Learned estimates of DFT results (not first-principles results)

C12H8Cl2N2O2Os [Pc] / ML-DFT-r2SCAN / lower limit of lattice thermal conductivity: 0.60 W/m·K
BaCaPt2Al4 [Amm2] / ML-DFT-r2SCAN / luminous transmittance T_lum for a 10 nm thin film: 40 %
Sc3Zr4Al [Immm] / ML-DFT-r2SCAN / reflectivity (633 nm): 57 %
La2Zn2Fe [C2/c] / ML-DFT-r2SCAN / average interband ε₂ between 800 and 2500 nm: 49
amorphous C40W35Zr16Y9 oxide / ML-r²SCAN+rVV10 (remark: a learned potential made the glass) / ⟨CN_cation⟩: 4.9
Be2Ge5N8 [I4mm] / ML-DFT-r2SCAN / atomic volume: 11 A^3/atom
Rb3CBr3Cl [R-3c] / ML-DFT-HSE06 / estimated lowest direct bandgap: 4.8 eV
Ag2TiTe3 [C2/m] / ML-DFT-r2SCAN / stiffness matrix element C66: 18 GPa